F₃NaSr is characterized by a room-temperature ML-estimated elastic constant C12 of 25.2 GPa.
Be₉CrAs₇ is characterized by a room-temperature ML-estimated elastic constant C12 of 70 GPa.
LiCIO is characterized by a room-temperature ML-estimated elastic constant C12 of 18.4 GPa.